Machine-learning estimates for known or invented materials (not calculations).

Ni(001) on C49-structured TiSi2(001)
functional: ML-r2SCAN+rVV10
remark: this method failed a lab check
work of separation: 4.65 J/m²

K4Mg2OsTaO6F6 in P3m1, potassium on the fluorine site
functional: ML-HSE06
remark: further charges may be stable
transition level above valence band (+1/0): 1.54 eV

C5H14AsNO4 in P2_1
functional: ML-HSE06
predicted band gap: 6.52 eV

KAsTeS in Cc
functional: ML-r2SCAN+rVV10
hole mass: 1.10 m_e

LiKCdBr4 in Imma
functional: ML-r2SCAN+rVV10
hole mass: 2.26 m_e

YAgMgTe3 in P2_1/m
functional: ML-evGW0
predicted band gap: 1.50 eV

Bi2Al4O9 in Pbam, substitutional vanadium impurity at the bismuth site
functional: ML-HSE06
remark: further charges may be stable
transition level above valence band (+1/0): 1.63 eV

Tl2CeBiTe4 in P2/m
functional: ML-r2SCAN+rVV10
mean electron effective mass: 0.252 electron masses